Li3CoRh2O6 (space group C2) | ML-r2SCAN+U | modulus of rigidity 73 GPa
amorphous Si55Nb30Al10Zr5 oxide | ML-r2SCAN+rVV10 (remark: a learned potential made the glass) | volumetric mass density 3.0 g/cm^3
Ho3O2Ir (space group P-3m1) | ML-r2SCAN | formation energy -2.5 eV atom⁻¹
LuCr4SiC2(001) surface (space group I4/mcm) | an ML model of the study of adsorption in HSE06+D4 (starting from r2SCAN's structures) | ΔE_ads(CO) at the HSE06-D4 level -2.8 eV